Machine-learning estimates for possibly hypothetical materials (not simulated directly):

We ran ML-r²SCAN and HSE06 on TlCr2CuMo2S8 (space group P1) and found that its size of hydrostatic d is 3.7 pC/N.

We ran ML-r²SCAN on KBa4(BO3)3 (space group Ama2) and found that its size of hydrostatic d is 0.4 pC/N.

We ran ML-r²SCAN+rVV10 and r²SCAN on RbNa2Sn3Sb3 (space group P63mc) and found that its size of hydrostatic d is 1.5 pC/N.

We ran ML-r²SCAN and HSE06 on BiMgO2F (space group P4mm) and found that its size of hydrostatic d is 23.8 pC/N.